# Values estimated by a neural network for real and hypothetical materials (not calculations)

Crystal  Space group  System  Functional  Remark  Result
B₄TeO₈  C2/c  -  ML-r²SCAN  -  mean electron effective mass 2.57 electron masses
amorphous SiO₂/HfO₂ with a mixed-oxide dipole layer (50% Ag, 50% W)  -  -  ML-r²SCAN  a learned potential made the glass; this method failed a lab check; the HfO2 is largely crystalline  threshold shift -0.679 V
BiAsO₃  Cc  point defect Ga_As  ML-DD-RSH-CAM  further charges may be stable  transition level above valence band (+1/0) 1.44 eV
Hf₁₃Si₃N₁₆  P3m1  point defect V_N⁰, N-rich  ML-r²SCAN  -  formation energy 1.92 eV
K2SiS4  C2/c  (100) surface, from the bulk band edges  ML-HSE  -  ionization potential 5.34 eV
ZrAuF₆  P-1  -  ML-HSE  -  estimated band gap 3.18 eV
a-Sb-Te-Se-Ge (27 at.% Te, 21 at.% Se and 13 at.% Ge, balance Sb)  -  -  ML-r2SCAN+rVV10  a learned potential made the glass  Young's modulus 23.3 GPa
amorphous SiO₂/HfO₂ with a mixed-oxide dipole layer (75% Be, 25% Ga)  -  -  ML-r²SCAN  a learned potential made the glass; this method failed a lab check; the HfO2 is largely crystalline  threshold shift 0.136 V
HfNiNa₂O₄(101)  P2/c  -  ML-r2SCAN+U+rVV10  -  ionization potential 4.68 eV
W₅Re₂Cu₃Nb₇O₄₁(100)  Pnma  from the bulk band edges  ML-HSE  -  ionization potential 7.04 eV
yttrium sesquisulfide  P-1  -  ML-r2SCAN+rVV10  without LO-TO splitting  highest zone-center phonon frequency 331 cm⁻¹
Ta₃Nb₄HfSr₈O₂₄  P-1  point defect V_O⁰, O-rich  ML-r²SCAN  -  formation energy 6.49 eV